Estimates for ideal, clean interfaces

Compound & Theory & Interfacial work of separation [J/m²] \\
\hline
Cs$_2$TeBr$_6$ (111) (Fm$\bar{3}$m) on a Pd$_3$P$_2$S$_8$ (0001) (P$\bar{3}$m1) substrate & ML-r2SCAN+rVV10 & 0.1 \\